Q: What does ML-r²SCAN+rVV10 with HSE06 band edges give for a film of orthorhombic La<sub>2</sub>TiO<sub>5</sub>(001) on cubic InP(110)?
A: The valence offset (film less substrate) is -2.33 eV.

Q: What does ML-DFT-r2SCAN give for monoclinic La3SmAl4Pt4 in P2/c (remark: 4f levels left out)?
A: The estimated band gap is 0.00 eV.

Q: What does ML-r²SCAN+rVV10 with HSE06 band edges give for the VN(100)/monolayer WSSe (S side down) contact (remark: this method failed a lab check)?
A: The electron barrier is 0.24 eV.

Q: What does ML-r²SCAN+rVV10 give for amorphous Y74Al16Hf8Si2 oxide (remark: a learned potential made the glass)?
A: The formation energy is -3.73 eV/atom.

Q: What does ML-r²SCAN and r²SCAN+rVV10 give for Zr2SnSe6 in Cc?
A: The electronic permittivity is 10.0.

Q: What does ML-PBEsol+U give for W<sub>3</sub>O<sub>5</sub> in P-3m1?
A: The electronic permittivity is 8.8.

Q: What does ML-DFT-HSE06 give for SnPt<sub>3</sub>O<sub>7</sub> in R-3?
A: The estimated band gap is 2.04 eV.

Q: What does ML-DFT-r2SCAN give for the a-SiO<sub>2</sub>/a-HfO<sub>2</sub> interface with Mo–V oxide interlayer (cation ratio 50:50) (remark: a learned potential made the glass; this method failed a lab check; the HfO2 is largely crystalline)?
A: The threshold shift is -0.246 V.

Task: estimate the ML-DFT-r2SCAN result for Ta14VW in Cmmm.
Answer: plasma frequency 5.17 eV

Q: What does ML-r²SCAN+rVV10 give for CaMgSc<sub>4</sub>S<sub>8</sub> in R-3m?
A: The shear modulus is 30.7 GPa.

Q: What does ML-GW (G₀W₀@r²SCAN) give for Sc7BiS2O7 in P63/mmc?
A: The estimated band gap is 1.24 eV.

Q: What does ML-r²SCAN+U give for MnVO4·H2O in C2/c?
A: The hole mass is 5.3 m_e.

Q: What does ML-r²SCAN+rVV10 give for Pb(111) on a rhombohedral MoB2-structured MoB<sub>2</sub>(01−12) substrate (remark: this method failed a lab check)?
A: The work of separation is 1.94 J/m².

Q: What does ML-DFT-r2SCAN give for manganese dissolved at low concentration in platinum?
A: The heat of solution from its element is -2.15 eV.

Task: estimate the ML-DFT-r2SCAN result for amorphous Fe<sub>77</sub>P<sub>13</sub>Sb<sub>10</sub> (remark: a learned potential made the glass).
Answer: density 7.40 g/cm³

Q: What does ML-RPBE give for the ScZrGe<sub>2</sub>(101) surface in P2/c?
A: The adsorption energy of N by RPBE is -0.69 eV.

Task: estimate the ML-r²SCAN+rVV10 result for the NiSi<sub>2</sub>(111)/monolayer PtTe<sub>2</sub> contact.
Answer: unrelaxed work of separation 0.76 J/m²

Q: What does ML-r²SCAN+rVV10 give for a cubic VH<sub>2</sub>(111)/tetragonal BaWO<sub>4</sub>(112) junction (remark: this method failed a lab check)?
A: The work of separation is 0.62 J/m².

Q: What does ML-DFT-r2SCAN give for MgAl<sub>2</sub>Te<sub>4</sub> in Fdd2 (T = 300 K)?
A: The isotopically pure lattice thermal conductivity is 3.6 W/(m K).

Task: estimate the ML-r²SCAN with HSE06's shift result for amorphous 40.2SrO–18.3B<sub>2</sub>O<sub>3</sub>–22.5SiO<sub>2</sub>–18.9ZrO<sub>2</sub> (mol%) (remark: a learned potential made the glass; this method failed a lab check).
Answer: estimated Tauc gap 5.78 eV

Task: estimate the ML-r²SCAN+rVV10 result for TiSeO<sub>3</sub>F<sub>2</sub> in P2<sub>1</sub>/c.
Answer: hole mass 3.5 m_e

Q: What does ML-r²SCAN+rVV10 with HSE06 band edges give for the Cr(110)/monolayer InSe contact (remark: this method failed a lab check)?
A: The electron barrier is 0.93 eV.

Task: estimate the ML-DFT-r2SCAN result for Rb2Zr(BO3)2 in R-3m (at 300 K).
Answer: isotopically pure lattice thermal conductivity 2.84 W/(m K)

Q: What does ML-r²SCAN+rVV10 with HSE06 band edges give for orthorhombic YSi(010) on an orthorhombic SiSe<sub>2</sub>(100) substrate (remark: this method failed a lab check)?
A: The electron barrier is 0.49 eV.

Task: estimate the ML-DFT-r2SCAN result for the ZnV<sub>3</sub>N<sub>2</sub>(0001) surface in P6<sub>3</sub>/mmc.
Answer: surface energy 1.96 J/m²

Q: What does ML-DFT-r2SCAN give for RhH3 in Pm-3n?
A: The estimated band gap is 0.00 eV.

Q: What does ML-DFT-r2SCAN give for the (001) surface of KOF in I4mm?
A: The ionization potential is 4.64 eV.

Task: estimate the ML-r²SCAN+rVV10 result for the phosphorus–selenium anti-site defect pair in Ca<sub>4</sub>P<sub>2</sub>Se in Fd-3m (charge: 0).
Answer: energy to exchange two nearby atoms 0.57 eV

Q: What does ML-GW (G₀W₀@r²SCAN) give for AsTeO4Br in P21?
A: The estimated band gap is 4.96 eV.

Task: estimate the ML-r²SCAN+rVV10 result for C11H9ClO4 in P21.
Answer: hole mass 8.7 m_e

Q: What does ML-r²SCAN+rVV10 with HSE06 band edges give for cubic Ag(100) on a tetragonal CaMoO<sub>4</sub>(112) substrate (remark: this method failed a lab check)?
A: The electron barrier is 0.55 eV.

Q: What does ML-r²SCAN+rVV10 give for amorphous 70.1CaO–29.9Bi<sub>2</sub>O<sub>3</sub> (mol%) (remark: a learned potential made the glass)?
A: The density is 5.90 g/cm³.